| compound | space group | method | result |
|---|---|---|---|
| Sr3Mo2O6N2 | R-3m | ML-hybrid DFT (HSE06) | ε_inf 3.6 |
| Mg5(CN2)4(OH)F | Imm2 | ML-DFT (r2SCAN) | r2SCAN electronic dielectric constant 2.9 |
| Sr2Ca2P2O | R32 | ML-hybrid DFT (HSE06) | ε_inf 6.0 |
| Ba3SiTeSe4 | I4/mcm | ML-hybrid DFT (HSE06) | ε_inf 5.7 |
| Tl2S2 | Immm | ML-r²SCAN and r²SCAN+rVV10 | ε_inf 8 |
| Mg2Y2O5 | Ima2 | ML-HSE06, on the structure from r²SCAN | high-frequency dielectric constant (HSE06) 3.4 |
| Be6Ga2Hg2Se13 | P3m1 | ML-DFT (r2SCAN) | r2SCAN electronic dielectric constant 7.6 |
| Bi3AlO6 | P2_1 | ML-DFT (r2SCAN) | ε_inf 4.9 |
| Ca2ZnB4O9 | P2/m | ML-DFT (r2SCAN) | ε_inf 2.9 |
| NaBaB3O6 | C222_1 | ML-hybrid DFT (HSE06) | ε_inf 2.5 |
| InPS5 | P6_3/m | ML-r²SCAN and r²SCAN+rVV10 | ε_inf 5.2 |
| BaV10O15 | Cmce | ML-hybrid DFT (HSE06) | ε_inf 7.0 |